SrGe2 (Cmcm), neutral Sr vacancy, Sr-rich; ML-r2SCAN meta-GGA; formation energy: 2.87 eV
intermetallic LiMg$_4$Sc$_6$Pd (Cmc2$_1$), neutral Mg-site vacancy, at the Mg-rich extreme; ML-r2SCAN meta-GGA; formation energy: 1.39 eV
calcium magnesium nitride (Ca$_4$MgN) (C2/m), neutral N-site vacancy, at the N-rich extreme; ML-r2SCAN meta-GGA; formation energy: 2.80 eV
Cr$_4$Gd$_4$SiO$_{20}$ (I4$_1$/amd), neutral O-site vacancy, at the O-rich extreme; ML-r²SCAN+rVV10; formation energy: 2.88 eV
CPtCu (P$\bar{6}$m2), neutral C-site vacancy, at the C-rich extreme; ML-r²SCAN+rVV10; formation energy: -0.10 eV
Tl$_2$CsSeF (P2$_1$/m), neutral Se-site vacancy, at the Se-rich extreme; ML-r2SCAN meta-GGA; formation energy: 2.53 eV
Ca12CrV7O32 (P1), neutral O vacancy, O-rich; ML-r²SCAN+U; formation energy: 1.37 eV
ThTi2N4 (Cmcm), neutral Th vacancy, Th-rich; ML-r2SCAN meta-GGA; formation energy: 7.80 eV
gallium aluminum antimonide (Ga$_3$AlSb$_4$) (I$\bar{4}$2m), neutral Sb-site vacancy, at the Sb-rich extreme; ML-r²SCAN+rVV10; formation energy: 3.42 eV
intermetallic Ba$_2$AgCd$_3$Sc$_4$ (Pm), neutral Ba-site vacancy, at the Ba-rich extreme; ML-r2SCAN meta-GGA; formation energy: 1.79 eV
SrLa2V3B12 (Pbam), neutral Sr vacancy, Sr-rich; ML-r2SCAN meta-GGA; formation energy: 3.00 eV
strontium iridium oxide (SrIr$_2$O$_6$) (P$\bar{3}$1m), neutral O-site vacancy, at the O-rich extreme; ML-r2SCAN meta-GGA; formation energy: 2.98 eV
YBS$_3$ (P2$_1$/c), neutral Y-site vacancy, at the Y-rich extreme; ML-r²SCAN+rVV10; formation energy: 8.56 eV
BeV7Co4S16 (I4/m), neutral V vacancy, V-rich; ML-r2SCAN meta-GGA; formation energy: 3.76 eV
calcium hafnium oxide (Ca$_2$Hf$_7$O$_{16}$) (R$\bar{3}$), neutral O-site vacancy, at the O-rich extreme; ML-r2SCAN meta-GGA; formation energy: 6.39 eV
Y3Rh2Si4 (C2/m), neutral Y vacancy, Y-rich; ML-r2SCAN meta-GGA; formation energy: 4.25 eV
RhGa$_2$AlB$_4$O$_{12}$ (C2), neutral Rh-site vacancy, at the Rh-rich extreme; ML-r2SCAN meta-GGA; formation energy: 5.39 eV
strontium lanthanum titanium oxide (Sr$_2$LaTi$_2$O$_7$) (Cm), neutral O-site vacancy, at the O-rich extreme; ML-r2SCAN meta-GGA; formation energy: 6.16 eV
Sr3ScCrO6 (R-3c), neutral O vacancy, O-rich; ML-r²SCAN+U; formation energy: 6.34 eV
lithium iron(II) arsenate (Pc), neutral As-site vacancy, at the As-rich extreme; ML-r²SCAN+U; formation energy: 4.54 eV
lead lanthanum oxide (Pb$_2$La$_2$O$_7$) (Fd$\bar{3}$m), neutral O-site vacancy, at the O-rich extreme; ML-r²SCAN+U; formation energy: 2.12 eV
vanadium(IV) selenide (P$\bar{3}$m1), neutral Se-site vacancy, at the Se-rich extreme; ML-r²SCAN+rVV10; formation energy: 1.41 eV
FeSbZnAl (P4mm), neutral Fe-site vacancy, at the Fe-rich extreme; ML-r2SCAN meta-GGA; formation energy: 0.30 eV
C$_{13}$H$_{12}$O$_6$ (P2$_1$), neutral O-site vacancy, at the O-rich extreme; ML-r2SCAN meta-GGA; formation energy: 2.21 eV